- CuZnCdTe3 (C2/m), (110) surface: ML-r2SCAN work function 5.32 eV
- MgAu2SnS4 (P2), Sn migration by the vacancy mechanism, charge: 1, path: the easiest: ML-HSE06 on a learned potential's paths migration barrier 1.27 eV
- ErGa2/AlN(0001): ML-r2SCAN with HSE06 band edges (remark: this method failed a lab check; 4f levels left out) electron barrier 2.42 eV
- Pt5Si2 (No. 87): ML-r2SCAN formation energy -0.59 eV/atom
- Cu3Au(111)/ZnTiO3(0001) (ilmenite type) stack: ML-r2SCAN+rVV10 (remark: this method failed a lab check) work of separation 1.08 J/m²
- ZnBeTe2 (No. 122), point defect V_{Te}, defect formation energy minimized over growth conditions: ML-r2SCAN+rVV10 with HSE06 band edges (remark: further charges may be stable) formation energy with Fermi level in mid gap 2.74 eV
- KCdVO4(010) surface (No. 63), from the bulk band edges: ML-HSE06 ionization potential 7.64 eV
- ErCoSb2 (No. 63), single Co ↔ Sb site swap, charge: 0: ML-r2SCAN energy to exchange two nearby atoms 2.95 eV
- Cs6Zr6Ga4PdSe9S19 (P-1), (12-1) surface: ML-r2SCAN surface energy 0.18 J/m2
- Sr2TiO4 (No. 14): ML-r2SCAN hole mass 7.3 m_e
- MgIn2SnAs4 (I-42m), Mg on In's site, in the growth that favours it most: ML-r2SCAN+rVV10 with HSE06 band edges (remark: further charges may be stable) formation energy with Fermi level in mid gap 0.52 eV
- W(110)/Li3PO4(110) (lithiophosphate type) stack: ML-r2SCAN+rVV10 with HSE06 band edges electron barrier 4.23 eV
- α-In2Se3 monolayer (tetrahedral In down) in contact with Bi(01-12): ML-r2SCAN+rVV10 with HSE06 band edges (remark: this method failed a lab check) electron barrier 0.29 eV
- HfAl3/β-Ga2O3(001): ML-r2SCAN with HSE06 band edges (remark: this method failed a lab check) electron barrier -0.13 eV
- Mg2Al2O5 (Amm2): ML-HSE06 predicted band gap 5.45 eV
- Y2ScH3O3 (No. 44): ML-r2SCAN and HSE06 electronic permittivity 4.29
- Hf3Cr on amorphous ZrO2: ML-r2SCAN (remark: a learned potential made the glass) unrelaxed work of separation 4.35 J/m²
- AuRhPtAl (No. 119): ML-r2SCAN formation energy -0.54 eV/atom
- Ta3Ni2As (No. 227): ML-r2SCAN resistivity at 300 K 218 μΩ cm
- Mg2SiGeN4 (Pmn21): ML-r2SCAN electronic permittivity 4.41
- ordered Mg0.5Cd0.25Hg0.25Se(101) surface (No. 121): ML-r2SCAN+rVV10 ionization potential 6.04 eV
- MgNiAl4O8 (No. 160): ML-r2SCAN+U formation energy -3.03 eV/atom
- Ni2SbO2Cl4 (No. 1): ML-HSE06 predicted band gap 1.90 eV
- InAlTe3 (No. 9), point defect Ti_{Al}: ML-r2SCAN+rVV10 with HSE06 band edges (remark: further charges may be stable) transition level above valence band (0/-1) 1.23 eV
- RuPtP (No. 189), single Ru ↔ Pt site swap, charge: 0: ML-r2SCAN energy to exchange two nearby atoms 0.56 eV
- melt-quenched amorphous Ta2O5-doped HfO2 (13 mol% Ta2O5): ML-r2SCAN+rVV10 (remark: a learned potential made the glass) density 9.16 g/cm³
- SrTiO3(110)/Ba3MgNb2O9(01-11): ML-r2SCAN+rVV10 with HSE06 band edges valence offset (film less substrate) 0.16 eV
- K2GeSi6O15 (P-1): ML-DD-RSH-CAM with spin-orbit coupling predicted band gap 9.47 eV
- V3Rh2Ir (Cmmm): ML-r2SCAN plasma frequency 4.88 eV
- ordered TiIrGa0.5Al0.5(0001) surface (No. 187): ML-BEEF-vdW, on RPBE's structures adsorption energy of O by BEEF-vdW -1.44 eV
- Y2S(101) surface (No. 129): ML-r2SCAN work function 2.96 eV
- Bi2Se3 monolayer in contact with Bi(01-12): ML-r2SCAN+rVV10 unrelaxed work of separation 0.35 J/m²